Estimates from a network trained on simulations for materials that may not exist (not simulated directly)

| compound | space group | case | method | 100 × κ_C/(κ_P + κ_C) |
|---|---|---|---|---|
| PdDySb | F4̄3m | 300 K | ML-r2SCAN | 0.9 |
| MoGa₂CrO₆ | R3 | 300 K | ML-r2SCAN+U | 3.3 |
| Ga2TeS2 | Cc | at 300 K | ML-r2SCAN | 1.4 |
| Ag₃PSe₄ | P4̄3n | 300 K | ML-r2SCAN | 40.5 |
| InScCF2 | P3m1 | at 300 K | ML-r2SCAN | 8.0 |
| NaLaSrSe₂O | Cmcm | 300 K | ML-r2SCAN | 8.6 |
| ordered Sr₀.₅Ca₀.₅Se | R3̄m | 300 K | ML-r2SCAN+rVV10 | 0.9 |
| NaSbBr2Cl4 | P42/m | at 300 K | ML-r2SCAN+rVV10 | 30.0 |
| ordered CsAl₀.₆Ga₀.₄Se₂ | Fddd | 300 K | ML-r2SCAN+rVV10 | 32.3 |
| Sc7TiCd4P4O24 | C222 | at 300 K | ML-r2SCAN+U | 18.0 |
| MgB₁₂C₂ | C2/c | 300 K | ML-r2SCAN | 1.3 |
| SnIn₂Se | I4̄2d | 300 K | ML-r2SCAN | 2.4 |
| InMnLa₃S₇ | P3̄1m | 300 K | ML-r2SCAN | 20.4 |
| ordered In₀.₁₂₅Ga₀.₈₇₅As₀.₂₅P₀.₇₅ | Amm2 | 300 K | ML-r2SCAN+rVV10 | 0.6 |
| α-niobyl phosphate | - | 300 K | ML-r2SCAN | 2.9 |
| RuSrO₄ | I4₁/amd | 300 K | ML-r2SCAN | 10.6 |
| BCTSe (BaCu₂SnSe₄) | P3₁21 | 300 K | ML-r2SCAN | 11.3 |
| Cu₃Ba₂O₄Br₂ | I4/mmm | 300 K | ML-r2SCAN | 8.7 |
| Fe2AsS3 | P21 | at 300 K | ML-r2SCAN | 0.6 |
| AgHF2 | Pnnm | at 300 K | ML-r2SCAN | 22.8 |
| V₂BaO₅ | C2/m | 300 K | ML-r2SCAN+U | 8.3 |
| In4Ti3O12 | P1 | at 300 K | ML-r2SCAN | 23.3 |
| Sn₂K₂S₅ | C2/c | 300 K | ML-r2SCAN+rVV10 | 23.9 |
| Ir₂As₂S₇ | Imm2 | 300 K | ML-r2SCAN+rVV10 | 0.5 |